{"compound": "RuTeS", "space_group": "Fdd2", "method": "ML-hybrid DFT (HSE06)", "predicted band gap [eV]": 1.19}
{"compound": "Zn3CrTi2O9", "space_group": "C2/m", "method": "ML-hybrid DFT (HSE06)", "predicted band gap [eV]": 2.06}
{"compound": "ordered Mg0.75Zn0.25Y2Se4", "space_group": "P-4m2", "method": "ML-G0W0 with spin-orbit coupling", "predicted band gap [eV]": 2.41}
{"compound": "C10H12N2O4S", "space_group": "P-1", "method": "ML-G0W0 with spin-orbit coupling", "predicted band gap [eV]": 4.93}
{"compound": "Cs2RbScF6", "space_group": "Fm-3m", "method": "ML-hybrid DFT (HSE06)", "predicted band gap [eV]": 8.96}
{"compound": "K2NaPaSe4", "space_group": "P2/m", "method": "ML-hybrid DFT (HSE06)", "predicted band gap [eV]": 2.24}
{"compound": "Ba2SrMg3Sn3", "space_group": "I-43m", "method": "ML-hybrid DFT (HSE06)", "predicted band gap [eV]": 0.24}
{"compound": "LaAlBr6", "space_group": "C2/c", "method": "ML-hybrid DFT (HSE06)", "predicted band gap [eV]": 4.73}
{"compound": "KTaSb2O6", "space_group": "Pc", "method": "ML-hybrid DFT (HSE06)", "predicted band gap [eV]": 3.38}
{"compound": "RhSn10Zr4SbO32", "space_group": "Cm", "method": "ML-hybrid DFT (HSE06)", "predicted band gap [eV]": 2.66}
{"compound": "Cs2TlCaCl5", "space_group": "P4/mmm", "method": "ML-hybrid DFT (HSE06)", "predicted band gap [eV]": 4.54}
{"compound": "Ra4VFe2NO6", "space_group": "Cmcm", "method": "ML-hybrid DFT (HSE06)", "predicted band gap [eV]": 1.48}
{"compound": "In6AsP5", "space_group": "C222", "method": "ML-hybrid DFT (HSE06)", "predicted band gap [eV]": 1.26}
{"compound": "RbAgBeCl4", "space_group": "P2_1/m", "method": "ML-hybrid DFT (HSE06)", "predicted band gap [eV]": 5.09}
{"compound": "Sr4Sb2Se", "space_group": "Pbam", "method": "ML-hybrid DFT (HSE06)", "predicted band gap [eV]": 1.17}
{"compound": "Rh2HfSnN4", "space_group": "Pmn2_1", "method": "ML-hybrid DFT (HSE06)", "predicted band gap [eV]": 0.00}
{"compound": "Co6Al5Si", "space_group": "Im-3", "method": "ML-hybrid DFT (HSE06)", "predicted band gap [eV]": 0.00}
{"compound": "Bi3Po4", "space_group": "Cmmm", "method": "ML-hybrid DFT (HSE06)", "predicted band gap [eV]": 0.00}
{"compound": "Cs2PdSe2", "space_group": "Immm", "method": "ML-DD-r2SCANH with spin-orbit coupling", "predicted band gap [eV]": 2.08}
{"compound": "LiZnVO4", "space_group": "Cmcm", "method": "ML-DD-r2SCANH", "predicted band gap [eV]": 5.75}
{"compound": "Rb2AgVF8", "space_group": "Cmc21", "method": "ML-hybrid DFT (HSE06)", "predicted band gap [eV]": 1.84}
{"compound": "K6Co3Bi4", "space_group": "Pnma", "method": "ML-hybrid DFT (HSE06)", "predicted band gap [eV]": 1.16}
{"compound": "AcLaO3", "space_group": "Cc", "method": "ML-hybrid DFT (HSE06)", "predicted band gap [eV]": 4.93}
{"compound": "Al4Ga6Sb6Rh2O27", "space_group": "P-1", "method": "ML-DD-r2SCANH with spin-orbit coupling", "predicted band gap [eV]": 3.81}
{"compound": "MgSm2NiO5", "space_group": "Amm2", "method": "ML-hybrid DFT (HSE06)", "remark": "4f levels left out", "predicted band gap [eV]": 3.49}
{"compound": "CsNiCl3", "space_group": "P6_3/mmc", "method": "ML-hybrid DFT (HSE06)", "predicted band gap [eV]": 4.52}
{"compound": "Sb2Se2S7", "space_group": "Imm2", "method": "ML-HSE06+D3", "predicted band gap [eV]": 1.99}
{"compound": "CrH2S3O10", "space_group": "P4/nmm", "method": "ML-hybrid DFT (HSE06)", "predicted band gap [eV]": 4.07}
{"compound": "PdZrO4", "space_group": "R3", "method": "ML-hybrid DFT (HSE06)", "predicted band gap [eV]": 2.50}
{"compound": "Ta3V7Cd21W", "space_group": "I-4m2", "method": "ML-hybrid DFT (HSE06)", "predicted band gap [eV]": 0.00}
{"compound": "C22H12F8As6NiO2", "space_group": "P-1", "method": "ML-hybrid DFT (HSE06)", "predicted band gap [eV]": 2.81}
{"compound": "EuCd2Sb2", "space_group": "P-3m1", "method": "ML-hybrid DFT (HSE06)", "predicted band gap [eV]": 0.26}